Estimates from a network trained on simulations for real and hypothetical materials (not first-principles results)

TlSrBiHfO6 (space group F-43m), (110) surface; ML-DFT (r2SCAN); surface energy: 0.9 J m-2
Y3FeO6 (space group P21/c), (111) surface; ML-DFT (r2SCAN); surface energy: 1.2 J m-2
Mg₁₆Al₁₃(100) (space group Cm, #8); ML-DFT (r2SCAN); surface energy: 0.8 J m-2
CoTeO3 (space group Pbca), (201) surface; ML-DFT (r2SCAN); surface energy: 0.5 J m-2